Machine-learning estimates, not calculations

| Compound | Symmetry | System | Functional | Remark | Result |
|---|---|---|---|---|---|
| 3C-SiC | F-43m | Co atom at an interstitial site beside P on the Si site | ML-estimated HSE06 | - | binding energy for P_Si(+1) + Co_i(+1) → P_Si–Co_i(+2) -0.59 eV |
| wurtzite AlN | - | As in place of one N atom paired with Li in place of one Al atom | estimated HSE06 | shallow levels aren't counted | position of the +2/+1 level above the VBM 1.7 eV |
| monoclinic HfO2 | - | complex of one Na atom in place of a host Hf atom and N on the O sublattice at nearest-neighbour separation | ML-predicted HSE06 | shallow levels aren't counted | transition level above valence band (-1/-2) 2.71 eV |
| diamond cubic Si | Fd-3m | Cl in place of one Si atom beside Au in place of one Si atom | ML-predicted HSE06 | shallow levels aren't counted | transition level above valence band (0/-1) 1.05 eV |